A fitted model's guesses for materials that may not exist:

HgCuSCl (space group Pmma, #51) | ML-r²SCAN+rVV10 and HSE06 | high-frequency dielectric constant ε_∞: 5.51
Cu2InBS4 (space group I-42m) | ML-r2SCAN | high-frequency dielectric constant ε_∞ (r2SCAN): 7.89
MnMg2S3 (space group C2221, #20) | ML-r2SCAN | high-frequency dielectric constant ε_∞ (r2SCAN): 4.27
Y2Te2S (space group C2/m, #12) | ML-r²SCAN and r²SCAN+rVV10 | high-frequency dielectric constant ε_∞: 7.45
scheelite-type potassium perrhenate | ML-PBE0 | high-frequency dielectric constant ε_∞: 2.44
gadolinium metaborate (space group R3c, #161) | ML-r²SCANh | high-frequency dielectric constant ε_∞: 2.71
GaVMg2Te4O14 (space group P21/c, #14) | ML-HSE06 | high-frequency dielectric constant ε_∞: 3.85
WAs2S2 (space group Pc, #7) | ML-r²SCAN and r²SCAN+rVV10 | high-frequency dielectric constant ε_∞: 10.9
TlCuZrS3 (space group Cmcm) | ML-r2SCAN | high-frequency dielectric constant ε_∞ (r2SCAN): 9.5
Cd3Mg2TeS4 (space group Cmc21, #36) | ML-r2SCAN | high-frequency dielectric constant ε_∞ (r2SCAN): 5.08
Y2SnTe4 (space group R-3m, #166) | ML-r2SCAN | high-frequency dielectric constant ε_∞ (r2SCAN): 10.2
BeLiP (space group P4/nmm, #129) | ML-r2SCAN | high-frequency dielectric constant ε_∞ (r2SCAN): 7.54
RbBi2AgSe4 (space group P-1) | ML-r2SCAN | high-frequency dielectric constant ε_∞ (r2SCAN): 10.8
MgCa2O3 (space group Imm2, #44) | ML-r2SCAN | high-frequency dielectric constant ε_∞: 3.31
BVO (space group C2/c, #15) | ML-HSE06 | high-frequency dielectric constant ε_∞: 5.45
La2Mg2V2CrCoO12 (space group P21) | ML-HSE06, on the structure from r²SCAN+U | high-frequency dielectric constant ε_∞: 4.95
Ba2SmSbO6 (space group P21/c) | ML-r2SCAN | high-frequency dielectric constant ε_∞: 4.00
cesium ditungstate (space group P21/c, #14) | ML-r²SCANh | high-frequency dielectric constant ε_∞: 3.64
YGa6Sb3Se6 (space group P63mc) | ML-HSE06 | high-frequency dielectric constant ε_∞: 8.7
Rb2Ca2AlSb2PdO10 (space group Cm) | ML-r²SCAN and HSE06 | high-frequency dielectric constant ε_∞: 3.68
Au2BaSiS4 (space group C2221, #20) | ML-r2SCAN | high-frequency dielectric constant ε_∞ (r2SCAN): 6.15
BeZnS2 (space group Pna21, #33) | ML-HSE06 | high-frequency dielectric constant ε_∞: 5.03
VO2Cl (space group I-43m) | ML-r2SCAN | high-frequency dielectric constant ε_∞: 4.25
WFe7O9F8 (space group P-1, #2) | ML-HSE06 | high-frequency dielectric constant ε_∞: 4.51
Mg2Li3Cl7 (space group P3, #143) | ML-HSE06 | high-frequency dielectric constant ε_∞: 2.75
WSnF5 (space group C2/c, #15) | ML-HSE06 | high-frequency dielectric constant ε_∞: 2.83
CsGeTe2 (space group P21/c, #14) | ML-r²SCAN+rVV10 and HSE06 | high-frequency dielectric constant ε_∞: 6.62
BeCs2GeTe2Se2 (space group P-421m, #113) | ML-r2SCAN | high-frequency dielectric constant ε_∞ (r2SCAN): 5.25
Ca6Y2AlBS12 (space group P-1) | ML-r²SCAN and r²SCAN+rVV10 | high-frequency dielectric constant ε_∞: 4.93
PdSb2O6 (space group P42/mnm, #136) | ML-HSE06 | high-frequency dielectric constant ε_∞: 4.62
ZnNa2Si2O6 (space group Fdd2, #43) | ML-r²SCAN and HSE06 | high-frequency dielectric constant ε_∞: 2.43
Ga2Se5 (space group I4/m, #87) | ML-HSE06, on the structure from r²SCANh | ε_∞ (HSE06): 9.4